Neural-network predictions for real and hypothetical materials:

ML-HSE predicts that substitutional S on the F site in ZrF₄ (space group P2₁/c, No. 14) (remark: further charges may be stable) has an E(+/0) - E_VBM of 3.84 eV. ML-HSE gives La on Sr's site in Sr6TiO8 (space group Fm-3m) (remark: further charges may be stable) an E(+/0) - E_VBM of 3.81 eV. ML-HSE gives substitutional F on the O site in double perovskite Sr₂ZnMoO₆ (space group I4/m, No. 87) (remark: further charges may be stable) an E(+/0) - E_VBM of 3.05 eV. ML-HSE predicts that Si at an interstitial site in TiO₂ (space group Pbcn, No. 60) (remark: further charges may be stable) has an E(+/0) - E_VBM of 3.84 eV. ML-DD-RSH-CAM predicts that a N-on-Zn antisite in ZnHfN₂ (space group I4̄2d, No. 122) (remark: further charges may be stable) has an E(+/0) - E_VBM of 1.80 eV. ML-r²SCAN with HSE06 band edges gives substitutional Al on the Be site in BeCN₂ (space group I4̄m2, No. 119) (remark: further charges may be stable) an E(+/0) - E_VBM of 3.12 eV. ML-r²SCAN with HSE06 band edges gives substitutional Ge on the Ga site in GaAlO₃ (space group Pna2₁, No. 33) (remark: further charges may be stable) an E(+/0) - E_VBM of 4.90 eV. ML-DD-RSH-CAM predicts that an As-on-Al antisite in AlGa₄SbTe₃As₂ (space group Pc, No. 7) (remark: further charges may be stable) has an E(+/0) - E_VBM of 0.59 eV. ML-r²SCAN+rVV10 with HSE06 band edges gives a B-on-S antisite in B₂S₃ (space group P1̄, No. 2) (remark: further charges may be stable) an E(+/0) - E_VBM of 1.11 eV. ML-r²SCAN with HSE06 band edges predicts that substitutional Mo on the O site in B₂O₃ (space group Pc, No. 7) (remark: further charges may be stable) has an E(+/0) - E_VBM of 4.01 eV. ML-r²SCAN with HSE06 band edges predicts that substitutional Br on the S site in Mg₅SeS₄ (space group I4/mmm, No. 139) (remark: further charges may be stable) has an E(+/0) - E_VBM of 3.50 eV. ML-r²SCAN with HSE06 band edges predicts that substitutional Ni on the Y site in LaY₇O₁₂ (space group C2/c, No. 15) (remark: further charges may be stable) has an E(+/0) - E_VBM of 1.19 eV. ML-HSE gives substitutional In on the Cd site in Cd₄TeSe₃ (space group R3m, No. 160) (remark: further charges may be stable) an E(+/0) - E_VBM of 0.92 eV. ML-DD-RSH-CAM gives a native Te interstitial in CaAl₃GaTe₇ (space group P1̄, No. 2) (remark: further charges may be stable) an E(+/0) - E_VBM of 0.73 eV. ML-r²SCAN with HSE06 band edges gives a native S interstitial in AlS (space group P2/m, No. 10) (remark: further charges may be stable) an E(+/0) - E_VBM of 0.50 eV. ML-r²SCAN+rVV10 with HSE06 band edges gives Cl on O's site in Sr4SbAsO (space group I4mm) (remark: further charges may be stable) an E(+/0) - E_VBM of 1.73 eV. ML-HSE gives substitutional Cl on the O site in Sr₂TiO₄ (space group P2₁/c, No. 14) (remark: further charges may be stable) an E(+/0) - E_VBM of 4.37 eV. ML-r²SCAN with HSE06 band edges gives a Si-on-Cd antisite in wurtzite-stannite Cu₂CdSiS₄ (remark: further charges may be stable) an E(+/0) - E_VBM of 1.00 eV. ML-HSE gives substitutional F on the S site in RuS₂ (space group Pa3̄, No. 205) (remark: further charges may be stable) an E(+/0) - E_VBM of 1.10 eV. ML-DD-RSH-CAM gives a Li-site vacancy in LiCuInF₆ (space group P4₂nm, No. 102) (remark: further charges may be stable) an E(+/0) - E_VBM of 2.29 eV. ML-HSE predicts that substitutional C on the O site in ZnSnO₃ (space group R3c, No. 161) (remark: further charges may be stable) has an E(+/0) - E_VBM of 2.76 eV. ML-HSE predicts that Br on Se's site in PtSnSe (space group Pca21) (remark: further charges may be stable) has an E(+/0) - E_VBM of 0.60 eV. ML-r²SCAN with HSE06 band edges predicts that substitutional Fe on the Te site in Y₂Te₃ (space group C2/m, No. 12) (remark: further charges may be stable) has an E(+/0) - E_VBM of 0.55 eV. ML-DD-RSH-CAM predicts that Mg on Cu's site in KCuS (space group Pnma) (remark: further charges may be stable) has an E(+/0) - E_VBM of 3.04 eV.